Estimates for ideal, clean interfaces

At the ML-predicted r2SCAN+rVV10 level, Ca3SiO (001) [Pnma] with a LaTe (100) [Fm-3m] overlayer (remark: this method failed a lab check: work of separation) shows an interfacial work of separation of 0.63 J/m². At the ML-predicted r2SCAN+rVV10 level, Sc2C (01-11) [P-3m1] with a NiB (010) [Cmcm] overlayer shows an interfacial work of separation of 2.8 J/m². According to ML-predicted r2SCAN+rVV10, Na (110) [Im-3m] with a HoRh (110) [Pm-3m] overlayer has an interfacial work of separation of 1.08 J/m². According to ML-predicted r2SCAN+rVV10, B (01-12) [R-3m] with a TaO2 (100) [P4_2/mnm] overlayer (remark: this method failed a lab check: work of separation) has an interfacial work of separation of 2.9 J/m².